Estimates, from a fitted model

Columns: ML-estimated band gap [eV]; ML-estimated indentation hardness [GPa]; ML-estimated total thermal conductivity [W/(cm K)]; ML-estimated enthalpy of formation [eV per atom]
B<sub>0.5</sub>In<sub>0.5</sub>As is 1.01 6.6 0.112 -0.03
MnMo(AsSe<sub>3</sub>)<sub>2</sub> is 1.02 1.91 0.0285 -0.42
AlInO<sub>3</sub> is 4.30 12.3 0.137 -2.68
Er2ZnSe4 (Fd-3m) is 1.81 2.89 0.0205 -1.72
Bi<sub>2</sub>Te<sub>1.25</sub>S<sub>0.75</sub>Se is 0.33 0.98 0.0068 -0.26
BN<sub>0.98</sub>S<sub>0.02</sub> is 5.77 41.8 2.12 -1.34
SnN<sub>4</sub>O<sub>7</sub> (Pmn2<sub>1</sub>) is 3.53 1.45 0.0197 -0.35
Cd<sub>0.16</sub>Hg<sub>0.84</sub>Te is 0.14 0.408 0.0087 -0.21
Zn0.53Cd0.47Se is 2.11 1.17 0.0348 -0.78
Cs<sub>2</sub>ZnSb<sub>3</sub>S<sub>8</sub> (P2<sub>1</sub>/c) is 2.21 1.07 0.0064 -0.68
CsGa3Zn2O7 is 3.91 6.6 0.0340 -2.09
Cs<sub>1.9</sub>NaTl<sub>0.1</sub>BiCl<sub>6</sub> is 3.18 0.76 0.00412 -1.76
AgBi0.99Sb0.01I4 is 1.66 0.63 0.00261 -0.37
C0.75Ir0.25Se2 is 1.75 1.93 0.0340 0.24
AlV(IrO<sub>4</sub>)<sub>2</sub> is 1.02 14.9 0.096 -1.78
EuCrSe<sub>2</sub>O<sub>8</sub> is 2.81 5.1 0.0250 -1.79